{"compound": "F-43m CdSe(110) on P4/nmm Bi2OS2(001)", "method": "ML-r²SCAN+rVV10", "remark": "this method failed a lab check", "work of separation [J/m²]": 0.35}
{"compound": "P63/mmc Ru(10-10) on F-43m ZnTe(110), fit 2", "method": "ML-r²SCAN+rVV10", "remark": "this method failed a lab check", "work of separation [J/m²]": 2.14}
{"compound": "Pm-3m SrTl(110) on Fm-3m HfO2(111)", "method": "ML-r²SCAN+rVV10", "remark": "this method failed a lab check", "work of separation [J/m²]": 0.85}
{"compound": "film of cubic RbH(100) on cubic TaN(100)", "method": "ML-r²SCAN+rVV10", "remark": "this method failed a lab check", "work of separation [J/m²]": 0.74}
{"compound": "film of cubic Ir(100) on cubic NaF(100)", "method": "ML-r²SCAN+rVV10", "remark": "this method failed a lab check", "work of separation [J/m²]": 0.47}
{"compound": "Cmcm VB(010) on P-3m1 BaMg2P2(0001)", "method": "ML-r²SCAN+rVV10", "remark": "this method failed a lab check", "work of separation [J/m²]": 2.29}
{"compound": "film of orthorhombic ScSi(001) on cubic MgTe₂(100)", "method": "ML-r²SCAN+rVV10", "remark": "this method failed a lab check", "work of separation [J/m²]": 1.16}
{"compound": "film of cubic HgF₂(100) on rhombohedral LiCoO₂(10-14)", "method": "ML-r²SCAN+rVV10", "remark": "this method failed a lab check", "work of separation [J/m²]": 1.68}
{"compound": "I-42d ZnGeP2(110) on Cmcm AgCuS(100)", "method": "ML-r²SCAN+rVV10", "remark": "this method failed a lab check", "work of separation [J/m²]": 1.00}
{"compound": "film of cubic MgAu(100) on orthorhombic Ca₂SnO₄(101)", "method": "ML-r²SCAN+rVV10", "remark": "this method failed a lab check", "work of separation [J/m²]": 1.50}
{"compound": "film of W(111) (Im-3m) on orthorhombic Sb₂Se₃(100)", "method": "ML-r²SCAN+rVV10", "remark": "this method failed a lab check", "work of separation [J/m²]": 2.76}
{"compound": "film of tetragonal MgH₂(100) on rhombohedral SrSn₂As₂(0001)", "method": "ML-r²SCAN+rVV10", "remark": "this method failed a lab check", "work of separation [J/m²]": 0.28}
{"compound": "film of HfO₂(010) (Pbca) on tetragonal PbClF(001), fit 2", "method": "ML-r²SCAN+rVV10", "remark": "this method failed a lab check", "work of separation [J/m²]": 0.97}
{"compound": "film of cubic Ni(111) on trigonal BiPO₄(10-10)", "method": "ML-r²SCAN+rVV10", "remark": "this method failed a lab check", "work of separation [J/m²]": 0.88}
{"compound": "film of hexagonal TaSi₂(10-10) on tetragonal Zr₉S₂(001)", "method": "ML-r²SCAN+rVV10", "remark": "this method failed a lab check", "work of separation [J/m²]": 4.27}
{"compound": "film of hexagonal InN(0001)A on hexagonal Ru(0001)", "method": "ML-r²SCAN+rVV10", "remark": "this method failed a lab check", "work of separation [J/m²]": 3.32}